Surrogate-model predictions

Task: estimate the estimated r2SCAN+rVV10 result for Bi₄Se₃ (0001) on V₃Ge (111).
Answer: work of separation 2.9 J/m2

Task: estimate the estimated r2SCAN+rVV10 result for Li₂S (110) on MoO₃ (100).
Answer: work of separation 0.6 J/m2

Task: estimate the estimated r2SCAN+rVV10 result for Cu(111) on LaPO4(010) (monazite structure) (remark: this method failed a lab check: a work of adhesion's change between two substrates).
Answer: work of separation 0.6 J/m2

Task: estimate the estimated r2SCAN+rVV10 result for P-3m1 SiTe2(10-10) on P4/mmm MnPd(001).
Answer: work of separation 2.2 J/m2

Task: estimate the estimated r2SCAN+rVV10 result for Fm-3m Ca(111) on P6222 NbSi2(10-10).
Answer: work of separation 2.4 J/m2

Q: What does estimated r2SCAN+rVV10 give for Fd-3m LaPt2(111) on I4/mmm In(001)?
A: The work of separation is 2.2 J/m2.

Q: What does estimated r2SCAN+rVV10 give for the Sb (0001)/TaN (001) (rock salt structure) interface (remark: this method has passed no lab check, and failed one on pairs that react)?
A: The work of separation is 1.2 J/m2.

Q: What does estimated r2SCAN+rVV10 give for SrMg (100) on cubic HfO₂ (111) (remark: this method failed a lab check: work of separation)?
A: The work of separation is 1.1 J/m2.

Task: estimate the estimated r2SCAN+rVV10 result for GeS (100) on Cu₂O (110).
Answer: work of separation 1.3 J/m2

Q: What does estimated r2SCAN+rVV10 give for BiTi₈O₇ (010) on ErSb (100)?
A: The work of separation is 1.2 J/m2.

Q: What does estimated r2SCAN+rVV10 give for KTaO₃ (110) on monoclinic Ga₂O₃ (100)?
A: The work of separation is 0.8 J/m2.

Task: estimate the estimated r2SCAN+rVV10 result for I4/mcm Ta2Ni(101) on P-31c Ti6O(10-10).
Answer: work of separation 4.7 J/m2

Q: What does estimated r2SCAN+rVV10 give for Ge₂Sb₂Te₅ (0001) on Li₃P (0001)?
A: The work of separation is 0.5 J/m2.

Task: estimate the estimated r2SCAN+rVV10 result for Fm-3m Co2MnGe(110) on P42/mnm MgH2(110) (remark: this method failed a lab check: work of separation).
Answer: work of separation 1.5 J/m2

Task: estimate the estimated r2SCAN+rVV10 result for LaOF (101) on BaZrO₃ (100).
Answer: work of separation 1.2 J/m2

Task: estimate the estimated r2SCAN+rVV10 result for ThN (111) on AcCl₃ (10-10) (remark: this method failed a lab check: work of separation).
Answer: work of separation 0.7 J/m2